# Learned estimates of DFT results for materials that may not exist (not simulated directly)

When P42/nmc HfO2(100) covered by I4/mmm MoSi2(001) is calculated with ML-r²SCAN+rVV10 with HSE06 band edges (remark: this method failed a lab check), the n-type barrier height is 1.88 eV.